Estimates from a network trained on simulations for known or invented materials (not first-principles results).

ML-r2SCAN shifted to the HSE06 gap run on monoclinic Tl6Ge2O7 in #12 finished: onset of direct absorption at 1 per μm = 2.6 eV
ML-r2SCAN+U shifted to the HSE06 gap run on triclinic SrCo(SO4)2 in #2 finished: onset of direct absorption at 1 per μm = 5.5 eV
ML-r2SCAN shifted to the HSE06 gap run on monoclinic InAs3O6 in #4 finished: onset of direct absorption at 1 per μm = 4.4 eV
ML-r2SCAN+rVV10 shifted to the HSE06 gap run on monoclinic C10H8AgN3O2 in #13 finished: onset of direct absorption at 1 per μm = 3.1 eV
ML-r2SCAN+rVV10 shifted to the HSE06 gap run on orthorhombic CrOI in #59 finished: onset of direct absorption at 1 per μm = 2.1 eV
ML-r2SCAN+U shifted to the HSE06 gap run on C16H16Cl2N2O3 in P-1 finished: onset of direct absorption at 1 per μm = 3.7 eV
ML-r2SCAN shifted to the HSE06 gap run on triclinic Bi2Sb16W8SO50 in #1 finished: onset of direct absorption at 1 per μm = 2.6 eV
ML-r2SCAN+U shifted to the HSE06 gap run on monoclinic Y2MnPdO6 in #14 finished: onset of direct absorption at 1 per μm = 2.0 eV
ML-r2SCAN shifted to the HSE06 gap run on Rb2OsF6 in P-3m1 finished: onset of direct absorption at 1 per μm = 3.3 eV
ML-r2SCAN shifted to the HSE06 gap run on tetragonal Sr3Mn2O6 in #139 finished: onset of direct absorption at 1 per μm = 3.0 eV
ML-r2SCAN+rVV10 shifted to the HSE06 gap run on orthorhombic Zn3InAs3 in #20 finished: onset of direct absorption at 1 per μm = 0.9 eV
ML-r2SCAN shifted to the HSE06 gap run on Ba3MoW2N6 in P-1 finished: onset of direct absorption at 1 per μm = 0.7 eV
ML-r2SCAN shifted to the HSE06 gap run on triclinic calcium pyrotantalate in #1 finished: onset of direct absorption at 1 per μm = 5.2 eV
ML-r2SCAN shifted to the HSE06 gap run on orthorhombic K4Ca3As4 in #71 finished: onset of direct absorption at 1 per μm = 1.6 eV
ML-r2SCAN+rVV10 shifted to the HSE06 gap run on monoclinic K3In2ScS6 in #12 finished: onset of direct absorption at 1 per μm = 3.3 eV
ML-r2SCAN+rVV10 shifted to the HSE06 gap run on RbCdFeI6 in P312 finished: onset of direct absorption at 1 per μm = 1.9 eV